These calculated values have been blurred a little, so none is exact.

Here the work of separation for Ni (001) in contact with N-terminated TaN (11−21) (ε-TaN type) is given by approximate r2SCAN+rVV10 as 3.2 J/m².
For the complex formed by an As-site vacancy and a Si substitutional on Al (V_As–Si_Al) in AlAs (remark: Si_Al–v_As can rearrange into a lower defect), the binding energy (positive if they attract) (Fermi level at the conduction band's bottom) at the approximate hybrid DFT (HSE06) level of theory is 1.06 eV.
The hole barrier obtained with approximate r2SCAN with HSE06 band edges for Si (100) with a Hf5Si3 overlayer, with Ir segregated at the interface (remark: this method failed its lab check) is 0.8 eV.
In approximate r2SCAN+rVV10 with HSE06 band edges, the hole barrier from the lower sheet into the upper associated with a GeSe/SnSb2Te4 heterobilayer (remark: this method failed a lab check: barrier for holes) is 0.3 eV.
The short answer is that the approximate DFT (r2SCAN) migration barrier (within the (0 0 1) plane) for migration of the In interstitial in wurtzite BeO (3+ charge state) (remark: In r2SCAN a form with the displaced host atom further from the guest, or the host further rearranged, lies up to 0.2 eV below the lowest compact form) is 2.24 eV.
Evaluating the electron barrier for Ca5Sb3 on ZnO(0001) (remark: this method failed its lab check) with approximate r2SCAN with HSE06 band edges gives about -0.5 eV.
For Si (100) with a Ni3Sn4 overlayer (remark: this method failed its lab check), approximate r2SCAN with HSE06 band edges gives the electron barrier as 0.41 eV.
